Formula  Space group  System  Theory  Ionization energy [eV]
CaCoSi2O6 pyroxene  -  (110)-oriented surface, from the bulk band edges  ML-r²SCAN+U  6.8
Ca2GeB2O7  P-421m  (100) surface, from the bulk band edges  ML-r²SCAN  6.4
bismuth tantalum oxide BiTaO4  C2/c, #15  (001)-oriented surface, from the bulk band edges  ML-r²SCAN  6.7
lithium vanadium fluoride Li2VF4  Imma, #74  (110)-oriented surface, from the bulk band edges  ML-HSE06  4.2
barium strontium silicide BaSrSi  Pnma, #62  (100)-oriented surface, from the bulk band edges  ML-HSE06  2.0
SrCuSF  P4/nmm, #129  (102)-oriented surface, from the bulk band edges  ML-r²SCAN  3.6
yttrium copper sulfide YCuS2  C2/m, #12  (100)-oriented surface, from the bulk band edges  ML-r²SCAN  5.3
SrAl2Te4  P4/nbm  (100) surface, from the bulk band edges  ML-r²SCAN+rVV10  5.8